Machine-learning estimates for real and hypothetical materials.

ML-r2SCAN+rVV10 predicts that Ga2InP3Te2Zn2 (C2, No. 5) has a bulk modulus K of 67 GPa. ML-DFT-r2SCAN predicts that Fe3InMg2 (Cmmm) has a bulk modulus K of 89 GPa. ML-DFT-r2SCAN gives In2RhSn (Cmcm, No. 63) a bulk modulus K of 89 GPa. ML-DFT-r2SCAN predicts that FeCoPd4Be6 (P4/mmm) has a bulk modulus K of 184 GPa. ML-r2SCAN+rVV10 gives PSe2TeY4 (P2/m, No. 10) a bulk modulus K of 80 GPa. ML-DFT-r2SCAN gives ErGa2 (P6/mmm, No. 191) a bulk modulus K of 86 GPa. ML-DFT-r2SCAN gives CoO2Ru34 (P-3m1, No. 164) a bulk modulus K of 323 GPa. ML-r2SCAN+rVV10 gives As3BaLa3S (P4_2/mcm, No. 132) a bulk modulus K of 63 GPa.